Machine-learning estimates for real and hypothetical materials (not calculations):

Crystal, Symmetry, Case, Functional, Remark, Result
K3Rb3TaNbS8, C222, "Rb migration by the interstitial mechanism, charge: 1, path: the easiest", ML-r2SCAN+rVV10 on a learned potential's paths, -, migration energy barrier 0.22 eV
"junction between In0.6875Al0.3125P and Al0.875Ga0.125As, coherently strained to (001)-oriented GaAs", -, -, ML-HSE06 with spin–orbit coupling, this method failed a lab check, valence-band offset (In0.6875Al0.3125P minus Al0.875Ga0.125As) -0.08 eV